# Predictions of a model fitted to DFT for possibly hypothetical materials

ML-r2SCAN+rVV10 shifted to the HSE06 gap run on ordered Cs₁.₇₅Rb₀.₂₅NaAs (Cmcm) finished: optical birefringence (λ → ∞) = 0.071
ML-HSE06 run on Hf₂O(SO₄)₃ (P4₃32), (110) surface plane, from the bulk band edges finished: electron affinity = 3.48 eV